Estimated by a model fitted to DFT

Compound; Theory; Remark; Work of separation [J/m^2]
MgCu2-type YNi2(100)/orthorhombic ZrPtGe(100) interface; surrogate r²SCAN+rVV10; -; 3.42
tetragonal MoO2(001)/tetragonal Zr3GeO8(001) interface; surrogate r²SCAN+rVV10; this method failed a lab check: work of separation; 2.73
NiAs-type RhTe(10-10)/bct In(001) interface; surrogate r²SCAN+rVV10; -; 1.25
film of Pd(111) on MgTiO3(0001); surrogate r²SCAN+rVV10; this method failed a lab check: a work of adhesion's change between two substrates; 0.99
C11b TaNi2(001)/body-centered tetragonal Pa(110) interface; surrogate r²SCAN+rVV10; -; 4.32
D03 LaMg3(110)/cubic Cs2SnCl6(110) interface; surrogate r²SCAN+rVV10; this method failed a lab check: work of separation; 1.04
Pm-3m LiTl(110) on Cmcm Zr3AlN(001); surrogate r²SCAN+rVV10; -; 1.91
orthorhombic Pd7Se4(010)/tetragonal Ir3Si(001) interface; surrogate r²SCAN+rVV10; -; 2.95
hexagonal Ti2GaC(0001)/orthorhombic CaBr2(110) interface; surrogate r²SCAN+rVV10; this method failed a lab check: work of separation; 0.93
P63/mmc Ti2AlC(0001) on P42/mnm CoGa3(111); surrogate r²SCAN+rVV10; -; 3.9
cubic GaAs(111)A/orthorhombic SnS(100) interface; surrogate r²SCAN+rVV10; -; 0.43
I4/mcm W5Si3(100) on Fm-3m Pd(100); surrogate r²SCAN+rVV10; -; 4.14
orthorhombic Mg2SiO4(100)/trigonal Tm2O2S(01-11) interface; surrogate r²SCAN+rVV10; -; 1.02
Pm-3m CoGa(111) on Fm-3m SrF2(111); surrogate r²SCAN+rVV10; this method failed a lab check: work of separation; 0.99
Pnma Ni2Si(100) on R-3m Y2C(0001); surrogate r²SCAN+rVV10; -; 3.22
Os(0001) on LiAlO2(100) (γ-LiAlO2 structure); surrogate r²SCAN+rVV10; this method failed a lab check: a work of adhesion's change between two substrates; 0.69
cubic TiW(100) [bcc (100)]/cubic Li2Te(110) interface; surrogate r²SCAN+rVV10; this method failed a lab check: work of separation; 1.12
cubic Laves phase NdMg2(111)/hexagonal VB2(10-11) interface; surrogate r²SCAN+rVV10; -; 2.79
rhombohedral La4Ti3O12(01-12)/orthorhombic LaFeO3(110) interface; surrogate r²SCAN+rVV10; -; 2.25
cubic YIr2(111)/ζ-Fe2N-type W2C(010) interface; surrogate r²SCAN+rVV10; -; 4.42
rutile-type IrO2(101)/full-Heusler Co2FeGa(111) interface; surrogate r²SCAN+rVV10; -; 4
monoclinic Ta2O5(100)/cubic Mg2Sn(111) interface; surrogate r²SCAN+rVV10; -; 0.87
orthorhombic Ir2Si(100)/L12-ordered CuAu3(100) interface; surrogate r²SCAN+rVV10; -; 3.64
Fm-3m Rb2PbCl6(110) on Fm-3m RbBr(100); surrogate r²SCAN+rVV10; -; 0.15